Pt₇MgBi₂Sb₂ (platinum magnesium bismuth antimonide) (space group I4/mmm, #139) | ML-r2SCAN | optical absorption per unit volume of a small spherical particle in water between 400 and 700 nm: 15 μm²/μm³
Ni₂AlVO₇ (nickel aluminum vanadium oxide) (space group Cm, #8) | ML-r2SCAN+U and HSE06 | (e_31,f²/ε)_max: 5.9 GPa
Cu₃Ag₂Ga₈ intermetallic (space group P2/m, #10) | ML-r2SCAN | interband imaginary permittivity ε″ at 1.5 eV: 38
MnPd₆Al₂ intermetallic (space group C2/m, #12) | ML-r2SCAN | density of states at the Fermi level with spin-orbit coupling: 0.34 per eV per atom